amorphous ZnO-In<sub>2</sub>O<sub>3</sub>-Ga<sub>2</sub>O<sub>3</sub>-SnO<sub>2</sub> (molar ratio 78.6:12.7:2.9:5.8) by ML-DFT (r2SCAN) (remark: a learned potential made the glass) => static dielectric constant 13.7
amorphous Y62Ti25Nb13 oxide by ML-DFT (r2SCAN) (remark: a learned potential made the glass) => static dielectric constant 21.8
amorphous P<sub>0.69</sub>Ti<sub>0.23</sub>Al<sub>0.08</sub>O<sub>1.76</sub>N<sub>0.36</sub> by ML-DFT (r2SCAN) (remark: a learned potential made the glass) => static dielectric constant 8.1
amorphous TeO<sub>2</sub>-Y<sub>2</sub>O<sub>3</sub>-P<sub>2</sub>O<sub>5</sub> (molar ratio 75:13.8:11.2) by ML-DFT (r2SCAN) (remark: a learned potential made the glass) => static dielectric constant 15.7
amorphous SiO<sub>2</sub>-B<sub>2</sub>O<sub>3</sub>-TiO<sub>2</sub> (molar ratio 52.2:24.2:23.6) by ML-DFT (r2SCAN) (remark: a learned potential made the glass) => static dielectric constant 5.12
amorphous Pd93Nb7 oxide by ML-DFT (r2SCAN) (remark: a learned potential made the glass) => static dielectric constant 16.8
amorphous Ta<sub>2</sub>O<sub>5</sub>-CaO-Al<sub>2</sub>O<sub>3</sub> (molar ratio 36.8:49.6:13.5) by ML-DFT (r2SCAN) (remark: a learned potential made the glass) => static dielectric constant 14.6
amorphous Si45Ca37Ba18 oxide by ML-DFT (r2SCAN) (remark: a learned potential made the glass) => static dielectric constant 9.9
amorphous Se<sub>96</sub>Si<sub>4</sub> by ML-DFT (r2SCAN) (remark: a learned potential made the glass) => static dielectric constant 7.8
amorphous SiO<sub>2</sub>-GeO<sub>2</sub>-Al<sub>2</sub>O<sub>3</sub> (molar ratio 73.8:19.3:7) by ML-DFT (r2SCAN) (remark: a learned potential made the glass) => static dielectric constant 4.38
amorphous Nb<sub>2</sub>O<sub>5</sub>-ZrO<sub>2</sub>-Al<sub>2</sub>O<sub>3</sub> (molar ratio 36.9:46.2:16.9) by ML-DFT (r2SCAN) (remark: a learned potential made the glass) => static dielectric constant 19.4
amorphous Ti43Hf57 at 3.016 g/cm³ by ML-DFT (r2SCAN) (remark: a learned potential made the glass) => static dielectric constant 17.5
amorphous Si<sub>0.35</sub>Hf<sub>0.29</sub>Mg<sub>0.19</sub>Al<sub>0.17</sub>O<sub>1.15</sub>N<sub>0.38</sub> by ML-DFT (r2SCAN) (remark: a learned potential made the glass) => static dielectric constant 11.3
amorphous Zr62La25Ge13 oxide by ML-DFT (r2SCAN) (remark: a learned potential made the glass) => static dielectric constant 21.8
amorphous Y<sub>0.81</sub>Hf<sub>0.19</sub>O<sub>1.01</sub>N<sub>0.39</sub> by ML-DFT (r2SCAN) (remark: a learned potential made the glass) => static dielectric constant 20.6
amorphous Ga<sub>2</sub>O<sub>3</sub>-La<sub>2</sub>O<sub>3</sub> (molar ratio 86:14) by ML-DFT (r2SCAN) (remark: a learned potential made the glass) => static dielectric constant 13.1
amorphous Zr46Y32Ta22 oxide by ML-DFT (r2SCAN) (remark: a learned potential made the glass) => static dielectric constant 21.8
amorphous HfO<sub>2</sub>-SiO<sub>2</sub>-Sc<sub>2</sub>O<sub>3</sub> (molar ratio 64.6:32.8:2.6) by ML-DFT (r2SCAN) (remark: a learned potential made the glass) => static dielectric constant 12.7
amorphous La66Zr26Ti8 oxide by ML-DFT (r2SCAN) (remark: a learned potential made the glass) => static dielectric constant 25.3
amorphous Al<sub>2</sub>O<sub>3</sub>-Ta<sub>2</sub>O<sub>5</sub> (molar ratio 88:12) by ML-DFT (r2SCAN) (remark: a learned potential made the glass) => static dielectric constant 9.8
amorphous Ge<sub>48</sub>Te<sub>22</sub>S<sub>18</sub>Se<sub>12</sub> by ML-DFT (r2SCAN) (remark: a learned potential made the glass) => static dielectric constant 23.5
amorphous Zr<sub>0.85</sub>La<sub>0.15</sub>O<sub>1.65</sub>N<sub>0.18</sub> by ML-DFT (r2SCAN) (remark: a learned potential made the glass) => static dielectric constant 25.3
amorphous Ga55B32Zn13 oxide by ML-DFT (r2SCAN) (remark: a learned potential made the glass) => static dielectric constant 9.0
amorphous Y<sub>2</sub>O<sub>3</sub>-Nb<sub>2</sub>O<sub>5</sub>-Al<sub>2</sub>O<sub>3</sub> (molar ratio 60:25:15) by ML-DFT (r2SCAN) (remark: a learned potential made the glass) => static dielectric constant 19.3
amorphous Hf₀.₅₆La₀.₃₃Zr₀.₁₁O₁.₅₂₃N₀.₂₀₈ by ML-DFT (r2SCAN) (remark: a learned potential made the glass) => static dielectric constant 22.7
amorphous Ge45Sb4As16Te35 by ML-DFT (r2SCAN) (remark: a learned potential made the glass) => static dielectric constant 28.1
amorphous TiO<sub>2</sub>-ZnO-GeO<sub>2</sub>-Al<sub>2</sub>O<sub>3</sub> (molar ratio 62.2:22.4:13.3:2) by ML-DFT (r2SCAN) (remark: a learned potential made the glass) => static dielectric constant 21.5
amorphous Si<sub>0.58</sub>B<sub>0.42</sub>O<sub>1.63</sub>N<sub>0.1</sub> by ML-DFT (r2SCAN) (remark: a learned potential made the glass) => static dielectric constant 3.75
amorphous P<sub>2</sub>O<sub>5</sub>-HfO<sub>2</sub> (molar ratio 38.9:61.1) by ML-DFT (r2SCAN) (remark: a learned potential made the glass) => static dielectric constant 8.0
amorphous SnO<sub>2</sub>-In<sub>2</sub>O<sub>3</sub>-HfO<sub>2</sub> (molar ratio 85.1:6.4:8.5) by ML-DFT (r2SCAN) (remark: a learned potential made the glass) => static dielectric constant 15.1
amorphous Y<sub>2</sub>O<sub>3</sub>-Al<sub>2</sub>O<sub>3</sub> (molar ratio 90:10) by ML-DFT (r2SCAN) (remark: a learned potential made the glass) => static dielectric constant 17.5
amorphous Se<sub>62</sub>S<sub>22</sub>Ge<sub>16</sub> by ML-DFT (r2SCAN) (remark: a learned potential made the glass) => static dielectric constant 6.86